Surrogate-model predictions

silicon, Au–F complex (Au_Si–F_Si) by surrogate hybrid DFT (HSE06) -> complex binding energy (Fermi level at the valence band maximum, > 0 is attractive) 1.82 eV
beta-Si3N4 (P63/m), La on Si's site next to Mn on Si's site by ML-hybrid DFT (HSE06) -> complex binding energy ((La_Si–Mn_Si)′′ formed from La_Si′ + Mn_Si′, > 0 is attractive) -0.23 eV